crystal	symmetry	method	ratio of bulk modulus to shear modulus
monoclinic Zr2ScSn3	Cm, #8	ML-r2SCAN meta-GGA	2.3
orthorhombic TiTaW4	Cmmm, #65	ML-r2SCAN meta-GGA	2.5
triclinic Li6Mo10O33	P-1, #2	ML-r2SCAN meta-GGA	1.9
trigonal ordered CaCuAs0.5P0.5	P-3m1, #164	ML-r2SCAN meta-GGA	1.4
triclinic Mn4Co3Cu2F18	P-1, #2	ML-r2SCAN+rVV10	3.1
tetragonal La5Ru2In	I4/mcm, #140	ML-r2SCAN meta-GGA	3.6
orthorhombic SrCa3Co	Pcca, #54	ML-r2SCAN meta-GGA	1.8
perovskite terbium scandate	-	ML-r2SCAN meta-GGA	2.0
hexagonal Y2Zn20Cu3Pd	P-6, #174	ML-r2SCAN meta-GGA	2.2
monoclinic RbHg2Br5	P2_1/m, #11	ML-r2SCAN+rVV10	2.4
orthorhombic Hf2Th2Mg3Rh2	Pmm2, #25	ML-r2SCAN meta-GGA	2.4
monoclinic Ca2BiPdO6	P2_1/c, #14	ML-r2SCAN meta-GGA	2.4
orthorhombic Sc6Ru5Sn	Immm, #71	ML-r2SCAN meta-GGA	2.2
AlFe9Cu3Pt2	P-1	ML-r2SCAN meta-GGA	2.7
hexagonal Sr3Ca2Ni4	P-62m, #189	ML-r2SCAN meta-GGA	2.0
orthorhombic Mg2Ti3Au	Cmmm, #65	ML-r2SCAN meta-GGA	1.9
orthorhombic ScPdCo6	Amm2, #38	ML-r2SCAN meta-GGA	2.6
tetragonal Li21Hf5Ti10O36	I-4m2, #119	ML-r2SCAN meta-GGA	1.5
monoclinic LaZr5	Cm, #8	ML-r2SCAN meta-GGA	2.2
tetragonal As3Se4S2	P4/mcc, #124	ML-r2SCAN+rVV10	2.1
cubic ScCu4Pd	F-43m, #216	ML-r2SCAN meta-GGA	2.6
tetragonal Ir3CuNi4	I4/mmm, #139	ML-r2SCAN meta-GGA	2.2
orthorhombic HfSc2FeIr2Al3	Amm2, #38	ML-r2SCAN meta-GGA	2.6
Hf2Ti4Ge6Pd3	Ima2	ML-r2SCAN meta-GGA	2.2